Estimates for ideal, clean interfaces

We ran surrogate r²SCAN+rVV10 on a rhombohedral BaTiO3 (11-20)/perovskite NdRhO3 (001) junction and found that its work per unit area to separate the interface into two free surfaces is 2.5 J/m2.
We ran surrogate r²SCAN+rVV10 on a bcc Cr (110)/zinc-blende ZnTe (111)B junction (remark: this method failed a lab check: work of separation) and found that its work per unit area to separate the interface into two free surfaces is 1.73 J/m2.